Neural-network predictions for materials that may not exist

- HfVN [Cmmm], (131) surface: ML-r2SCAN meta-GGA vacuum work function 3.60 eV
- ZnB2SbO2F7 [P1]: ML-r2SCAN+rVV10, averaged at 300 K avg. mh* 4.6 m0
- GaBiYSbO7 [Imma]: ML-r2SCAN meta-GGA (remark: without LO-TO splitting) ω_max(Γ) 742 cm⁻¹
- monolayer Bi2Te3 on Pt(111): ML-r2SCAN+rVV10 unrelaxed work of adhesion 1.65 J/m²
- Au14CuIn28Zr9(0001) surface [P3m1]: ML-r2SCAN meta-GGA specific surface energy 0.75 J/m²
- amorphous Si51Y36Ta13 oxide: an ML model of a learned potential mass per unit volume 4.13 g/cm3
- RbTa3O8 [Pmmn]: ML-r2SCAN meta-GGA (remark: without LO-TO splitting) ω_max(Γ) 952 cm⁻¹
- NbPrNaCsO5 [P4/nmm]: ML-r2SCAN meta-GGA static k value 12.8
- W2BeN4 [R3m]: ML-r2SCAN meta-GGA (remark: without LO-TO splitting) ω_max(Γ) 914 cm⁻¹
- VO(YO3) [P21/c]: ML-HSE06 hybrid DFT clamped-ion dielectric permittivity ε(∞) 3.91
- CdK4P2(10-14) surface [R-3m], from the bulk band edges: ML-HSE06 hybrid DFT IP 2.82 eV
- hexagonal MoSe2(0001)/tetragonal ZrO2(101) interface: ML-r2SCAN+rVV10 with HSE06 band edges VBM of the film relative to the substrate 2.75 eV
- amorphous Se-Ge-S (24 at.% Ge and 8 at.% S, balance Se): ML-r2SCAN+rVV10 (remark: a learned potential made the glass) Young's modulus 12.9 GPa
- TeO3 [P4/ncc], (001) surface, from the bulk band edges: ML-r2SCAN meta-GGA IP 9.31 eV
- V2TiBaO8 [C2/m]: ML-r2SCAN meta-GGA hole effective mass mp* 2.53 m0
- Cs2S5 [P212121], neutral S vacancy (V_S), S-rich growth conditions: ML-r2SCAN+rVV10 ΔEf 0.32 eV
- β-Al0.75In0.25GaO3/β-Al1.25In0.25Ga0.5O3 interface, coherently strained to (−201)-oriented β-Al0.25In0.25Ga1.5O3: an ML model of a dielectric-dependent hybrid with spin–orbit coupling (remark: this method failed a lab check) CBM of the second layer relative to the first layer 0.24 eV
- cubic Co2MnGa(100)/cubic HfPdSn(100): ML-r2SCAN+rVV10 with HSE06 band edges (remark: this method failed a lab check) Schottky barrier to the conduction band 0.27 eV
- amorphous zirconium yttrium scandium titanium oxide (Zr0.32Y0.3Sc0.23Ti0.15O1.735): ML-r2SCAN+rVV10 (remark: a learned potential made the glass) formation energy per atom -3.72 eV/atom
- V2MgY4BaFr2O14 [P-3]: ML-r2SCAN meta-GGA predicted Eg 2.91 eV
- Rh6Ni9Al8Mn6Mg3 [Cmcm]: ML-r2SCAN meta-GGA predicted Eg 0.00 eV
- Se in hcp Co at 750 K: ML-r2SCAN meta-GGA grain-boundary segregation free energy ΔG_seg -0.70 eV
- La2Ni3 on diamond(001): ML-r2SCAN with HSE06 band edges (remark: this method failed a lab check) Schottky barrier to the conduction band 4.22 eV
- amorphous Te73La27 oxide: ML-r2SCAN+rVV10 (remark: a learned potential made the glass) Young's modulus 44.1 GPa